{"compound": "BS2", "space_group": "P21/c", "system": "O on S's site, in the growth that favours it most", "method": "ML-r2SCAN+rVV10 with HSE06 band edges", "remark": "further charges may be stable", "formation energy with the Fermi level at midgap [eV]": 0.63}